Values estimated by a neural network for real and hypothetical materials:

Q: What does ML-HSE06 + spin-orbit coupling give for GaAs0.75P0.25/In0.625Al0.375As0.375P0.625 on InSb(001) (remark: this method failed a lab check)?
A: The electron barrier from GaAs0.75P0.25 into In0.625Al0.375As0.375P0.625 is 0.55 eV.

Task: estimate the ML-HSE06 + spin-orbit coupling result for the junction between Al0.875Ga0.125As0.9375P0.0625 and In0.0625Al0.9375As0.375P0.625, strained to GaAs (001) (remark: this method failed a lab check).
Answer: electron barrier from Al0.875Ga0.125As0.9375P0.0625 into In0.0625Al0.9375As0.375P0.625 -0.27 eV

Q: What does ML-HSE06 + spin-orbit coupling give for the junction between In0.5625Ga0.4375As and In0.375Al0.625As0.6875P0.3125, strained to In0.875Al0.125As (001) (remark: this method failed a lab check)?
A: The electron barrier from In0.5625Ga0.4375As into In0.375Al0.625As0.6875P0.3125 is 0.83 eV.

Q: What does ML-HSE06 + spin-orbit coupling give for In0.5Ga0.5As/In0.4375Al0.5625As on GaAs(110) (remark: this method failed a lab check)?
A: The electron barrier from In0.5Ga0.5As into In0.4375Al0.5625As is 0.39 eV.

Task: estimate the ML-HSE06 + spin-orbit coupling result for the junction between GaAs0.375P0.625 and Al0.9375Ga0.0625As, strained to Al0.125Ga0.875P (001) (remark: this method failed a lab check).
Answer: electron barrier from GaAs0.375P0.625 into Al0.9375Ga0.0625As -0.50 eV

Task: estimate the ML-HSE06 + spin-orbit coupling result for the junction between In0.8125Al0.1875As and Cd0.8125Mg0.1875S0.4375Se0.5625, strained to GaSb (001) (remark: this method failed a lab check).
Answer: electron barrier from In0.8125Al0.1875As into Cd0.8125Mg0.1875S0.4375Se0.5625 0.25 eV

Q: What does ML-HSE06 + spin-orbit coupling give for the junction between In0.25Al0.75Sb and AlAs0.25Sb0.75, strained to InP (001) (remark: this method failed a lab check)?
A: The electron barrier from In0.25Al0.75Sb into AlAs0.25Sb0.75 is 0.04 eV.

Task: estimate the ML-HSE06 + spin-orbit coupling result for the junction between GaAs and Si0.875Ge0.09375Sn0.03125, strained to Ge (110) (remark: this method failed a lab check).
Answer: electron barrier from GaAs into Si0.875Ge0.09375Sn0.03125 -0.33 eV

Q: What does ML-HSE06 + spin-orbit coupling give for the junction between InAs0.125P0.75Sb0.125 and In0.5Al0.3125Ga0.1875As, strained to GaAs (001) (remark: this method failed a lab check)?
A: The electron barrier from InAs0.125P0.75Sb0.125 into In0.5Al0.3125Ga0.1875As is 0.22 eV.

Task: estimate the ML-HSE06 + spin-orbit coupling result for Si0.03125Ge0.96875/In0.125Ga0.875As0.75P0.25 on Si0.59375Ge0.40625(001) (remark: this method failed a lab check).
Answer: electron barrier from Si0.03125Ge0.96875 into In0.125Ga0.875As0.75P0.25 -0.04 eV

Task: estimate the ML-HSE06 + spin-orbit coupling result for In0.125Ga0.875N/Mg0.3125Zn0.6875O on AlN(0001) (remark: this method failed a lab check).
Answer: electron barrier from In0.125Ga0.875N into Mg0.3125Zn0.6875O 0.43 eV

Task: estimate the ML-HSE06 + spin-orbit coupling result for the junction between AlAs0.875P0.125 and In0.875Al0.125P, strained to GaAs (001) (remark: this method failed a lab check).
Answer: electron barrier from AlAs0.875P0.125 into In0.875Al0.125P -0.07 eV

Task: estimate the ML-HSE06 + spin-orbit coupling result for the junction between Al0.3125Ga0.6875As0.5Sb0.5 and In0.1875Al0.8125As0.5625Sb0.4375, strained to InP (001) (remark: this method failed a lab check).
Answer: electron barrier from Al0.3125Ga0.6875As0.5Sb0.5 into In0.1875Al0.8125As0.5625Sb0.4375 0.18 eV

Q: What does ML-HSE06 + spin-orbit coupling give for the junction between GaAs0.6875P0.3125 and In0.3125Ga0.6875As0.125P0.875, strained to GaSb (001) (remark: this method failed a lab check)?
A: The electron barrier from GaAs0.6875P0.3125 into In0.3125Ga0.6875As0.125P0.875 is 0.17 eV.

Q: What does ML-HSE06 + spin-orbit coupling give for the junction between In0.875Ga0.125As and In0.1875Al0.5Ga0.3125As, strained to In0.125Ga0.875As (001) (remark: this method failed a lab check)?
A: The electron barrier from In0.875Ga0.125As into In0.1875Al0.5Ga0.3125As is 0.85 eV.

Q: What does ML-HSE06 + spin-orbit coupling give for the junction between In0.4375Al0.5625As0.875P0.125 and InAs0.3125P0.6875, strained to InP (110) (remark: this method failed a lab check)?
A: The electron barrier from In0.4375Al0.5625As0.875P0.125 into InAs0.3125P0.6875 is -0.42 eV.

Task: estimate the ML-HSE06 + spin-orbit coupling result for the junction between Al0.0625Ga0.9375P and InAs, strained to Al0.5625Ga0.4375Sb (110) (remark: this method failed a lab check).
Answer: electron barrier from Al0.0625Ga0.9375P into InAs -0.12 eV

Task: estimate the ML-HSE06 + spin-orbit coupling result for the junction between In0.3125Ga0.6875As0.3125Sb0.6875 and InAs0.5Sb0.5, strained to In0.3125Ga0.6875Sb (110) (remark: this method failed a lab check).
Answer: electron barrier from In0.3125Ga0.6875As0.3125Sb0.6875 into InAs0.5Sb0.5 -0.01 eV

Task: estimate the ML-HSE06 + spin-orbit coupling result for the junction between CdS0.375Se0.625 and InAs, strained to GaSb (001) (remark: this method failed a lab check).
Answer: electron barrier from CdS0.375Se0.625 into InAs -0.35 eV

Q: What does ML-HSE06 + spin-orbit coupling give for the junction between In0.4375Ga0.5625As0.3125P0.6875 and Al0.5Ga0.5As, strained to Al0.5625Ga0.4375As (110) (remark: this method failed a lab check)?
A: The electron barrier from In0.4375Ga0.5625As0.3125P0.6875 into Al0.5Ga0.5As is 0.32 eV.

Q: What does ML-HSE06 + spin-orbit coupling give for the junction between Si and B0.59375Ge0.28125In0.125, strained to Ge (110) (remark: this method failed a lab check)?
A: The electron barrier from Si into B0.59375Ge0.28125In0.125 is 0.44 eV.

Q: What does ML-HSE06 + spin-orbit coupling give for In0.125Al0.5625Ga0.3125N/In0.0625Al0.1875Ga0.75N on Al0.6875Ga0.3125N(0001) (remark: this method failed a lab check)?
A: The electron barrier from In0.125Al0.5625Ga0.3125N into In0.0625Al0.1875Ga0.75N is -0.21 eV.

Q: What does ML-HSE06 + spin-orbit coupling give for the junction between GaSb and InAs0.25P0.5625Sb0.1875, strained to Ge (110) (remark: this method failed a lab check)?
A: The electron barrier from GaSb into InAs0.25P0.5625Sb0.1875 is -0.35 eV.

Q: What does ML-HSE06 + spin-orbit coupling give for GaSb/InAs0.625P0.375 on GaP0.125Sb0.875(001) (remark: this method failed a lab check)?
A: The electron barrier from GaSb into InAs0.625P0.375 is -0.78 eV.

Task: estimate the ML-HSE06 + spin-orbit coupling result for the junction between InAs0.0625P0.9375 and GaAs0.1875Sb0.8125, strained to In0.625Al0.375As (001) (remark: this method failed a lab check).
Answer: electron barrier from InAs0.0625P0.9375 into GaAs0.1875Sb0.8125 0.36 eV

Q: What does ML-HSE06 + spin-orbit coupling give for ZnS0.5625Te0.4375/Al0.0625Ga0.9375As on GaAs(001) (remark: this method failed a lab check)?
A: The electron barrier from ZnS0.5625Te0.4375 into Al0.0625Ga0.9375As is -0.37 eV.

Task: estimate the ML-HSE06 + spin-orbit coupling result for the junction between ZnS0.3125Se0.6875 and GaAs0.1875Sb0.8125, strained to Zn0.1875Mg0.8125S (110) (remark: this method failed a lab check).
Answer: electron barrier from ZnS0.3125Se0.6875 into GaAs0.1875Sb0.8125 -0.10 eV

Q: What does ML-HSE06 + spin-orbit coupling give for the junction between In0.4375Ga0.5625As0.875P0.125 and GaAs, strained to InP (110) (remark: this method failed a lab check)?
A: The electron barrier from In0.4375Ga0.5625As0.875P0.125 into GaAs is 0.00 eV.

Task: estimate the ML-HSE06 + spin-orbit coupling result for the junction between In0.375Al0.625P and In0.5625Ga0.4375As0.5Sb0.5, strained to InP (001) (remark: this method failed a lab check).
Answer: electron barrier from In0.375Al0.625P into In0.5625Ga0.4375As0.5Sb0.5 -0.25 eV

Task: estimate the ML-HSE06 + spin-orbit coupling result for the junction between InAs and In0.75Al0.25As0.5P0.5, strained to In0.375Al0.625As (001) (remark: this method failed a lab check).
Answer: electron barrier from InAs into In0.75Al0.25As0.5P0.5 0.59 eV

Q: What does ML-HSE06 + spin-orbit coupling give for the junction between In0.875Ga0.125As and In0.375Ga0.625As0.5625P0.4375, strained to InP (001) (remark: this method failed a lab check)?
A: The electron barrier from In0.875Ga0.125As into In0.375Ga0.625As0.5625P0.4375 is 0.39 eV.

Task: estimate the ML-HSE06 + spin-orbit coupling result for the junction between In0.5Ga0.5P and In0.0625Al0.9375As0.75P0.25, strained to InP (110) (remark: this method failed a lab check).
Answer: electron barrier from In0.5Ga0.5P into In0.0625Al0.9375As0.75P0.25 0.35 eV